This thesis concerns Mn(BF4)F, which has an ML-estimated static dielectric constant of 5.3.

IIRC the ML-estimated compression modulus of mercury phosphide (Hg0.06P0.94) (#139) is around 22.8 GPa.

What's the ML-estimated hardness of scandium manganese silicide (ScMn2Si2)? It's 6.8 GPa.

The ML-estimated Debye temperature θ_D of YFe0.133Ni0.532Co0.5P is 500 K.